Properties predicted by machine learning for materials that may not exist.

Task: estimate the ML-r2SCAN result for V$_8$N$_5$S$_3$ [R-3m, rhombohedral].
Answer: interband contribution to ε$_2$ at 1.5 eV 29.6

Q: What does ML-r2SCAN give for Sr$_2$Ca$_4$NiPt$_2$Au$_3$ [Amm2, orthorhombic]?
A: The interband contribution to ε$_2$ at 1.5 eV is 17.1.

Task: estimate the ML-r2SCAN result for IrSe [P4$_1$32, cubic].
Answer: interband contribution to ε$_2$ at 1.5 eV 13.8

Q: What does ML-r2SCAN give for NdVAu [P4/nmm]?
A: The interband contribution to ε$_2$ at 1.5 eV is 25.3.